Crystal & Symmetry & Method & Estimated band gap [eV] \\
\hline
LiMg2GaSe4 & #121 & ML-DD-r2SCANH with spin-orbit coupling & 4.16 \\
Zr3Al4C6 & #166 & ML-HSE & 0.00 \\